Surrogate-model predictions

3C-silicon carbide, migration of the beryllium interstitial, neutral by ML-estimated r²SCAN => migration barrier 2.11 eV
tetragonal zirconia, migration of the boron interstitial, +1 charge state by surrogate r²SCAN => migration barrier 1.36 eV
θ-alumina, migration of the tantalum interstitial, +5 charge state by estimated HSE06 => migration barrier 2.38 eV